A fitted model's guesses (not first-principles results)

Formula, Symmetry, Functional, n-type DOS effective mass [m0]
K5VO6, C2/m, ML-r2SCAN, 13.8
MgMn5Ti(TaO4)6, P1, ML-r2SCAN+U, 6.2
C16H14F6N4O6S2Se2, P-1, ML-r2SCAN+rVV10, 7.5
CeTiI6, C2/m, ML-r2SCAN+U+rVV10, 9.1
Hf2CaF8, C2/m, ML-r2SCAN, 6.9
NaRhO2, Fd-3m, ML-r2SCAN, 2.8
C7H17I3NOTa, P-1, ML-r2SCAN+rVV10, 10.2
Mn2SiO5, P-3m1, ML-r2SCAN, 3.7
KThF5, P21/c, ML-r2SCAN, 15.2
LiSr4Mo3O12, Im-3m, ML-r2SCAN+U, 2.02
C12I11BrO, Cc, ML-r2SCAN+rVV10, 2.64
Y8HfSc3As3O23, P21/c, ML-r2SCAN, 2.9
LiYPH, P4/nmm, ML-r2SCAN, 0.60
K2Li2ThSe4, C2/m, ML-r2SCAN+rVV10, 1.39
CsTlCr2O8, P-3, ML-r2SCAN, 5.3
C16H14F6N4O6S2Pt2, P-1, ML-r2SCAN+rVV10, 6.4
Cs2KTlF4, P2/m, ML-r2SCAN, 0.94
SrAs2S4, Cmcm, ML-r2SCAN+rVV10, 0.52
Fr6At2HBr7, Pbcm, ML-r2SCAN+rVV10, 1.72
Pa2CdGa2GeI16, Ibca, ML-r2SCAN+rVV10, 13.6
Rb10MnGeBr15, R3m, ML-r2SCAN+U+rVV10, 4.8
C18H20AgN6O14, P-1, ML-r2SCAN+rVV10, 8.6
TlInF4, C2/c, ML-r2SCAN, 0.83
C14H15BrClP3O3, P-1, ML-r2SCAN+rVV10, 7.0